ML-r2SCAN+rVV10 predicts that HgSb₄Te₇ (space group #164) has a shear modulus μ of 19 GPa.